Estimated by a model fitted to DFT

{"formula": "Pnnm RuP2(010) on P4bm Ba2TiSi2O8(100)", "xc": "estimated r2SCAN+rVV10", "work of separation [J m⁻²]": 1}
{"formula": "I4/mcm Ni2B(101) on F-43m YPtSb(100)", "xc": "estimated r2SCAN+rVV10", "remark": "this method failed a lab check: work of separation", "work of separation [J m⁻²]": 2.5}